Estimated by a model fitted to DFT

Within ML-r²SCAN+rVV10, iron(110)/barium oxide (001) (rock salt type) (remark: this method failed a lab check: a work of adhesion's change between two substrates) is found to have a work of separation of 0.9 J/m².
Within ML-r²SCAN+rVV10, an orthorhombic yttrium monosilicide (010)/β-TeO3(0001) junction (remark: this method failed a lab check: work of separation) is found to have a work of separation of 5 J/m².
a 1:2 ordered perovskite barium magnesium niobate (11-20)/ReO3-type uranium trioxide (110) junction was studied in ML-r²SCAN+rVV10, where its work of separation equals 1.7 J/m².
Within ML-r²SCAN+rVV10, an orthorhombic perovskite SrNbO3(010)/rhombohedral thallium bismuth sulfide (01-12) junction (remark: this method failed a lab check: work of separation) is found to have a work of separation of 1.2 J/m².
a hexagonal Ti2InN(10-10)/fcc copper(100) junction was studied in ML-r²SCAN+rVV10, where its work of separation equals 1.9 J/m².
Within ML-r²SCAN+rVV10, a MAX-phase Zr2InN(0001)/cubic TaIr3(111) junction is found to have a work of separation of 5.3 J/m².
Within ML-r²SCAN+rVV10, a monoclinic lanthanum tantalate (100)/trigonal silicon nitride (10-10) junction is found to have a work of separation of 2.3 J/m².
Within ML-r²SCAN+rVV10, a cubic scandium trialuminide (111)/cubic LuPd(110) junction is found to have a work of separation of 2.4 J/m².
a tetragonal CoPt(001)/tetragonal Sr4As2O(101) junction was studied in ML-r²SCAN+rVV10 (remark: this method failed a lab check: work of separation), where its work of separation equals 1.9 J/m².
a tetragonal molybdenum disilicide (001)/wurtzite-kesterite Ag2ZnSiS4(010) junction was studied in ML-r²SCAN+rVV10 (remark: this method failed a lab check: work of separation), where its work of separation equals 1.2 J/m².
Within ML-r²SCAN+rVV10, Pm-3m TbHg(100) on R-3c LaAlO3(10-14) (remark: this method failed a lab check: work of separation) is found to have a work of separation of 2 J/m².
P6/mmm YCu5(10-10) on Ibam Ti6Ge5(010) was studied in ML-r²SCAN+rVV10, where its work of separation equals 2.7 J/m².